| Crystal | Space group | Theory | Result |
|---|---|---|---|
| VNi14Si | C2/m | ML-r2SCAN | E(lowest non-FM order) − E(FM) 10 meV per magnetic atom |
| H8N2O5Pd4 | Aea2, orthorhombic | ML-r²SCAN+rVV10 | electron effective mass along the c axis 1.2 m₀ |